Rough figures, taken from calculations and perturbed at random

* monoclinic hafnium oxide, complex of substitutional Zr on the Hf site and substitutional Sr on the Hf site (ZrHf–SrHf): approximate HSE06 (remark: the host may rearrange around Sr_Hf–Zr_Hf(+2); the host may rearrange around Sr_Hf–Zr_Hf(+1)) (1+/2+) charge transition level above the VBM 0.47 eV
* α-gallium nitride, complex of substitutional Li on the Ga site and substitutional As on the N site (LiGa–AsN): approximate HSE06 (remark: As_N–Li_Ga can rearrange into a lower defect) (2-/1-) charge transition level below the CBM 0.68 eV
* 4H-silicon carbide, complex of a vacant Si site and substitutional N on the C site (VSi–NC): approximate HSE06 (remark: N_C–v_Si can rearrange into a lower defect; v_Si can rearrange into a lower defect) pair binding energy ((N(C)-Va(Si)) (q = +1) from N(C) (q = +1) + Va(Si) (q = 0), energy cost of separating the pair) 0.65 eV
* sapphire (alumina), complex of substitutional Ti on the Al site and substitutional C on the O site (TiAl–CO): approximate HSE06 pair binding energy ((C(O)-Ti(Al)) (q = 0) from C(O) (q = -1) + Ti(Al) (q = +1), energy cost of separating the pair) 1.56 eV
* h-BN in P63/mmc, Si on B's site next to Si on B's site: approximate HSE06 (0/1+) charge transition level above the VBM 2.14 eV